Compound, Symmetry, Functional, Estimated absorption onset relative to the band gap [eV]
C3H3O3N3, C2/c, ML-r2SCAN shifted to the HSE06 gap, 0.112
Ca3Sb2, P-3m1, ML-r2SCAN+rVV10 shifted to the HSE06 gap, 0.828
SrCuO2Br, Cmcm, ML-r2SCAN shifted to the HSE06 gap, 0.376
Zn2AuSbO6, Pmna, ML-r2SCAN+rVV10 shifted to the HSE06 gap, 0.439
Mn7Cr8AgMo2O29, Cc, ML-r2SCAN+U shifted to the HSE06 gap, 0.071
Ag2SeS3, Cc, ML-r2SCAN shifted to the HSE06 gap, 0.178
FeTeS, P213, ML-r2SCAN shifted to the HSE06 gap, 0.330
Bi24Ga7AsO48, Cm, ML-r2SCAN shifted to the HSE06 gap, 0.289
AgCuGaF6, C2/c, ML-r2SCAN+U shifted to the HSE06 gap, 0.032
SrLaHfIrO6, Pc, ML-r2SCAN shifted to the HSE06 gap, 0.177
Ca2AuNpI8, P-1, ML-r2SCAN+rVV10 shifted to the HSE06 gap, 0.138
AcWO4Cl, C2/m, ML-r2SCAN shifted to the HSE06 gap + SOC, 0.517
ZnSbCl7, P21, ML-r2SCAN+rVV10 shifted to the HSE06 gap, 0.154
SrMn2P2, P2/m, ML-r2SCAN+rVV10 shifted to the HSE06 gap, 0.266
BaBe9NbN8, P21/c, ML-r2SCAN shifted to the HSE06 gap, 0.189
SnSrS2, P4/nmm, ML-r2SCAN+rVV10 shifted to the HSE06 gap, 0.015
Si44H30B4, P-1, ML-r2SCAN+rVV10 shifted to the HSE06 gap, 0.232
Cs2Li2HfS4, C2/m, ML-r2SCAN shifted to the HSE06 gap, 0.201
Cs2SrU2O7, Cmcm, ML-r2SCAN+U shifted to the HSE06 gap, 1.267
SrBa2PbSe4, P-1, ML-r2SCAN shifted to the HSE06 gap + SOC, 0.094
Sr7MgO16, Cm, ML-r2SCAN shifted to the HSE06 gap, 0.186
AlCu3O2(SO3)2Cl, Pmmn, ML-r2SCAN+rVV10 shifted to the HSE06 gap, 0.132
Sr2PdH4, Pnma, ML-r2SCAN shifted to the HSE06 gap, 0.241
BaHfOS2, P4/mmm, ML-r2SCAN shifted to the HSE06 gap, 0.173
KRbBeGeSe4, I222, ML-r2SCAN+rVV10 shifted to the HSE06 gap, 0.524
Mg4MnS5, I-4, ML-r2SCAN+rVV10 shifted to the HSE06 gap, 0.111
Rb4U3O10, Cmmm, ML-r2SCAN+U shifted to the HSE06 gap, 1.260
Sr2ZnAs2, Pmn21, ML-r2SCAN shifted to the HSE06 gap, 0.138
K2ZrSi2O7, C2/c, ML-r2SCAN shifted to the HSE06 gap, 0.297
C12H10Cl2N2O4Sn, P-1, ML-r2SCAN+rVV10 shifted to the HSE06 gap, 0.075
Nb3Sn8SeS2Cl19, P3m1, ML-r2SCAN+rVV10 shifted to the HSE06 gap, 0.086
CsAcTe2, P42/nmc, ML-r2SCAN+rVV10 shifted to the HSE06 gap, 0.457